ML-r2SCAN with hybrid band edges gives amorphous Ta0.8Si0.2O2.06N0.23 on GaN (remark: a learned potential made the glass; this method failed a lab check) a conduction band offset ΔE<sub>c</sub> (positive if lower in GaN) of 1.23 eV.
ML-r2SCAN with hybrid band edges gives Hf<sub>0.9</sub>Zn<sub>0.1</sub>O<sub>1.63</sub>N<sub>0.18</sub> on a monolayer WSe<sub>2</sub> substrate (remark: a learned potential made the glass; this method failed a lab check) a conduction band offset ΔE<sub>c</sub> (positive if lower in WSe<sub>2</sub>) of 1.51 eV.
ML-r2SCAN with hybrid band edges gives amorphous Hf0.7Tb0.3O1.85 on GaN (remark: a learned potential made the glass; this method failed a lab check; 4f levels left out) a conduction band offset ΔE<sub>c</sub> (positive if lower in GaN) of 1.78 eV.
ML-r2SCAN with hybrid band edges predicts that Ga<sub>0.5</sub>Pr<sub>0.5</sub>O<sub>1.29</sub>N<sub>0.14</sub> on a 4H-SiC substrate (remark: a learned potential made the glass; this method failed a lab check; 4f levels left out) has a conduction band offset ΔE<sub>c</sub> (positive if lower in 4H-SiC) of -0.09 eV.